| Formula | Method | Remark | Unrelaxed work of separation [J/m^2] |
|---|---|---|---|
| Co3Ni on amorphous HfSiO4 | ML-DFT (r2SCAN) | a learned potential made the glass | 1.14 |
| crystalline Al3Mo gate electrode on SiO2 | ML-DFT (r2SCAN) | a learned potential made the glass | 0.78 |
| crystalline ZrVN2 gate electrode on HfSiO4 | ML-DFT (r2SCAN) | a learned potential made the glass | 1.35 |
| crystalline Mo3Lu gate electrode on Al2O3 | ML-DFT (r2SCAN) | a learned potential made the glass | 3.35 |